Machine-learning estimates, not calculations

surrogate r2SCAN+rVV10 predicts that the Bi$_{2}$Te$_{2}$Se (0001) (R$\bar{3}$m)/C (111) (Fd$\bar{3}$m) interface has a work of separation of 1 J/m².